Learned estimates of DFT results for real and hypothetical materials (not first-principles results):

Compound  Space group  Method  Remark  Predicted bandgap [eV]
KC4  Pmma  ML-HSE  -  0.00
triclinic Dy(AtS3)3·2H2O  P-1  ML-HSE  4f levels left out  2.25
tetragonal MgGa2GeN4  I-4  ML-DD-RSH-CAM with spin-orbit coupling  -  4.03
monoclinic erbium sulfide Er2S3  P21/m  ML-HSE  4f levels left out  2.11
SrUSn2S6  R3  ML-HSE  -  1.28
monoclinic zirconium technetium oxide Zr7TcO16  P21  ML-DD-r2SCANH with spin-orbit coupling  -  3.83
monoclinic C6H8I4N4Pb  C2/c  ML-HSE  -  2.76
orthorhombic copper cadmium aluminum sulfide CuCdAlS3  Cmc21  ML-DD-r2SCANH with spin-orbit coupling  -  2.58
triclinic SbO2F  P1  ML-DD-r2SCANH  -  4.43
hexagonal strontium aluminum phosphide Sr3AlP3  P63/m  ML-HSE  -  1.76
triclinic ReSi23O44(BO3)  P1  ML-HSE  -  2.60
tetragonal Ba2Cu3O4F2  I4/mmm  ML-HSE  -  2.30
orthorhombic KMgPO4  Pna21  ML-HSE  -  6.45
monoclinic H9C8N3  Cm  ML-HSE  -  4.28
orthorhombic silver palladium chloride AgPdCl5  Immm  ML-HSE  -  0.14
triclinic barium niobium oxide Ba2Nb2O7  P-1  an ML model of an optimally tuned hybrid with spin-orbit coupling  -  7.08
triclinic Cs2HoTm2Cd2BiTe9  P-1  ML-HSE  4f levels left out  2.03
monoclinic calcium cesium hafnium sulfide Ca2Cs2HfS5  C2/m  ML-HSE  -  2.47
Cu2Mn3Zr(PO4)6  P1  ML-HSE  -  1.97
monoclinic rubidium sodium bromide Rb2Na3Br5  C2/m  ML-HSE  -  5.27
orthorhombic calcium magnesium sulfide Ca4MgS5  Immm  ML-GW (G0W0 from r2SCAN)  -  4.41
tetragonal Ba8P5Br  I-4  ML-HSE  -  1.78
orthorhombic magnesium titanium tungsten nitride Mg2TiW3N8  Pnnm  ML-HSE  -  0.34
trigonal yttrium zinc nitride Y3ZnN  P-3m1  ML-HSE  -  0.00